Properties predicted by machine learning for real and hypothetical materials (not first-principles results).

glassy gallium zinc oxide (Zn/(Ga+Zn) = 0.43) | ML-r2SCAN+rVV10 (remark: a learned potential made the glass) | Young's modulus: 99 GPa
glassy Te-Sb-Ge-Ag (31 at.% Sb, 19 at.% Ge and 18 at.% Ag, balance Te) | ML-r2SCAN+rVV10 (remark: a learned potential made the glass) | Young's modulus: 35 GPa